Machine-learning estimates for materials that may not exist (not calculations)

Crystal & Space group & Case & Theory & Remark & Result \\
\hline
Be1 Na2 S8 Si1 Sn2 & Amm2 & - & ML-DFT-r2SCAN & - & bulk modulus K 29 GPa \\
Ni(001) on a SrF$_2$(110) (fluorite structure) substrate & - & - & ML-r2SCAN+rVV10 with HSE06 band edges & - & φ$_{Bn}$ 3.7 eV \\
palladium sulfide (Pd$_3$S$_8$) & R$\bar{3}$ & - & ML-DFT-r2SCAN & - & Drude plasma energy ħΩ_p 3.3 eV \\
amorphous Cu63Si37 oxynitride with 23% N & - & - & ML-DFT-r2SCAN & a learned potential made the glass & estimated band gap including tail states 2.2 eV \\
Ca2BeHgS4 & P2/m & (111) surface & ML-r2SCAN+rVV10 & - & ionization potential (IP) 5.2 eV \\
Ba-Ni-Pd compound Ba$_2$Ni$_2$Pd & Immm & - & ML-r2SCAN+rVV10 & - & estimated E$_{gap}$ 0.0 eV \\
Sc(0001) on a ZrO$_2$(100) (polar orthorhombic hafnia structure) substrate & - & - & ML-r2SCAN+rVV10 with HSE06 band edges & - & φ$_{Bn}$ 0.9 eV \\
Cu2 Ge1 S2 Te1 & Imm2 & Ta$_{Cu}$ & an ML model of the study of a defect (r2SCAN, against HSE06's band edges) & further charges may be stable & formation energy of the defect with the Fermi level at mid-gap, under growth conditions that favour it 3.3 eV \\
B2 Re2 Ru1 Tc1 Zn1 & Pmc2$_1$ & - & ML-DFT-PBEsol & - & bulk modulus K 305 GPa \\
lithium scandium zinc telluride (LiScZn$_2$Te$_4$) & P$\bar{3}$m1 & (01$\bar{1}$2) surface & ML-r2SCAN+rVV10 & - & ionization potential (IP) 5.2 eV \\
Ga(010) on a La$_2$O$_3$(0001) (A-type sesquioxide structure) substrate & - & - & ML-r2SCAN+rVV10 with HSE06 band edges & - & φ$_{Bn}$ 2.0 eV \\
amorphous Zn45Ga27Nb24Sn4 oxide & - & - & ML-DFT-r2SCAN & a learned potential made the glass & static relative permittivity 15 \\